Machine-learning estimates, not calculations

- hexagonal gallium nitride, Mg_{Ga}-V_{N}: surrogate DFT-HSE06 (remark: shallow levels aren't counted) (2+/0) CTL above the VBM 0.77 eV
- monoclinic gallium oxide, Ca_{Ga}-Ni_{i}: ML-DFT-HSE06 (remark: shallow levels aren't counted) (+/0) CTL above the VBM 2.99 eV
- ferroelectric orthorhombic hafnium oxide, Sc_{Hf}-F_{i}: ML-estimated DFT-HSE06 (remark: shallow levels aren't counted) acceptor ionization energy (0/-) 1.45 eV
- 4H-silicon carbide, O_{C}-Zr_{Si}: ML-predicted DFT-HSE06 (remark: shallow levels aren't counted) (+/0) CTL above the VBM 2.18 eV